| crystal | symmetry | functional | remark | result |
|---|---|---|---|---|
| hexagonal F2HY | P63/mmc, #194 | ML-r2SCAN+rVV10 shifted to the HSE06 gap | - | estimated absorption onset relative to the band gap 0.163 eV |
| tetragonal FeInLa2 | P4/mmm, #123 | ML-r2SCAN | - | R(450 nm) 56.0 % |
| rhombohedral BiMg2O6Y | R3, #146 | ML-r2SCAN + SOC | - | r2SCAN band gap with spin-orbit coupling 2.41 eV |
| triclinic H6Mo7N6O6 | P-1, #2 | ML-r2SCAN + SOC | - | VB spin-splitting coefficient α 0.0000 eV Å |
| monoclinic MoO12SbYb5 | C2/m, #12 | ML-r2SCAN+U | - | bulk/shear modulus ratio 2.02 |
| film of CuAu(101) on Ti-terminated Ti2SC(0001) | - | ML-r2SCAN+rVV10 | this method failed a lab check | contact angle 0 deg |
| cubic IK3Te | Pm-3m, #221 | ML-r2SCAN+rVV10 | - | vib. free energy (200 K) -29.6 meV atom⁻¹ |
| amorphous La0.76Y0.17Al0.07O1.5 | - | ML-r2SCAN+rVV10 | a learned potential made the glass | mean cation coordination number 6.16 |
| hexagonal MgSi2Ti6 | P-62m, #189 | ML-r2SCAN | - | DOS at E_F 0.707 per eV per atom |
| monoclinic Ca4Ge5In2 | P2/m, #10 | ML-r2SCAN | - | interband part of Im ε(ω) at a photon energy of 3 eV 13.6 |
| orthorhombic Al6MnRu5 | Immm, #71 | ML-r2SCAN | - | total density of states (TDOS) at E_F 0.282 per eV per atom |
| hexagonal B2BaCaPt6Zn2 | P6/mmm, #191 | ML-r2SCAN | - | figure of merit ρλ along the optimal transport axis 13.3 ×10⁻¹⁶ Ω m² |